## Ca<sub>2</sub>ScPt<sub>7</sub>Ga<sub>3</sub> in I-4m2, No. 119
ML-r2SCAN results
R<sub>min</sub> at the reflectivity dip: 53 %